Rough figures, taken from calculations and perturbed at random

Formula  Symmetry  System  Theory  Remark  Result
4H-SiC  -  substitutional As on the Si site paired with substitutional vanadium on the Si site  approximate DFT-HSE06  -  binding energy E$_b$ ((As$_\text{Si}$–vanadium$_\text{Si}$)$^{••}$ from As$_\text{Si}^{•}$ + vanadium$_\text{Si}^{•}$, > 0 is attractive) -0.4 eV
wurtzite ZnO  -  Cu–vacancy defect pair (CuZn–VO)  approximate DFT-HSE06  -  binding energy E$_b$ ((Cu$_\text{Zn}$–Va$_\text{O}$)′ from Cu$_\text{Zn}^{×}$ + Va$_\text{O}^{×}$ + e⁻, > 0 is attractive) 0.66 eV
monoclinic HfO$_2$  No. 14  Ba–Mg defect pair (BaHf–MgHf)  approximate DFT-HSE06  the host may rearrange around Ba_Hf–Mg_Hf(0); the host may rearrange around Ba_Hf(0)  binding energy E$_b$ ((Ba$_\text{Hf}$–Mg$_\text{Hf}$)$^{×}$ from Ba$_\text{Hf}^{×}$ + Mg$_\text{Hf}^{×}$, > 0 is attractive) 1.79 eV
wurtzite GaN  P63mc  Sc on Ga's site next to a vacancy of Ga  approximate DFT-HSE06  Sc_Ga–v_Ga can rearrange into a lower defect  binding energy E$_b$ ((Sc$_\text{Ga}$–Va$_\text{Ga}$)′′ from Sc$_\text{Ga}^{×}$ + Va$_\text{Ga}$′′, > 0 is attractive) 0.31 eV